# Approximate values from a learned model (not calculations)

- amorphous tin-phosphorus-tellurium-sulfur (56 at.% Sn, 10 at.% P, 22 at.% Te and 12 at.% S): ML-r²SCAN+rVV10 (remark: a learned potential made the glass) gravimetric density 5.50 g/cm³
- a-Al14.1Ta7.9Hf6.9Si5.5O65.6: ML-r²SCAN+rVV10 (remark: a learned potential made the glass) gravimetric density 5.66 g/cm³